{"formula": "LiGa2Te2AuI4", "sg": "P21", "xc": "ML-r2SCAN meta-GGA", "D_calc [g/cm3]": 5.10}
{"formula": "Ba3RuO5", "sg": "P4/mmm", "xc": "ML-r2SCAN meta-GGA", "predicted electronic band gap E_g with SOC included [eV]": 0.01}